compound, space group, system, theory, result
Pt6NiTi, P4/mmm, -, ML-r²SCAN, reflectance at 550 nm 66.2 %
Ge2Si, C2, -, ML-r2SCAN+rVV10, ρ 4.44 g/cm³
CdBaSbF, P4/nmm, -, ML-r2SCAN shifted to the HSE06 gap, n(589 nm) 3.39
SnZr3O8, P1, neutral O vacancy defect (Vac_O), ML-r²SCAN, net moment change per monovacancy (ΔM_vac) -0.001 Bohr magnetons
Sc2SiAs2Ir3C, P2_1/m, -, ML-r²SCAN, density of states at the Fermi energy 0.423 per eV per atom
AgInCl2, Ima2, -, ML-r2SCAN+rVV10, cell volume per atom 25.8 Å³ per atom
Hg2Cu2SeClOF, Pmma, -, ML-r2SCAN+rVV10, ρ 7.35 g/cm³
Gd2MgCrO6, P-1, -, ML-r2SCAN+U shifted to the HSE06 gap, static electronic birefringence 0.124